Values estimated by a neural network for possibly hypothetical materials (not simulated directly)

CaCuIn (space group Pnma, orthorhombic), Cu and In on each other's sites, charge: 0
functional: ML-r²SCAN
E_f (close antisite pair): 0.71 eV